# ML estimates for possibly hypothetical materials (not simulated directly)

Li3Ni4CoO8 (C2/m); ML-DFT (r2SCAN); plasma energy ħω_p 1.55 eV
TiMnAl (Pmmm); ML-DFT (r2SCAN); plasma energy ħω_p 3.53 eV
Ca₄Zn₃Ga (R3̄m); ML-DFT (r2SCAN); plasma energy ħω_p 5.37 eV
ThAl₂Si₂ (P3̄m1); ML-DFT (r2SCAN); plasma energy ħω_p 4.71 eV
TaLa9Pb2 (P4/mmm); ML-DFT (r2SCAN); plasma energy ħω_p 2.55 eV
AuNb₄ (C2/m); ML-r²SCAN+rVV10; plasma energy ħω_p 4.71 eV
Si₃Zn (P4/mmm); ML-DFT (r2SCAN); plasma energy ħω_p 4.35 eV
Zn₃FeSn₅Pt₂ (Immm); ML-DFT (r2SCAN); plasma energy ħω_p 3.37 eV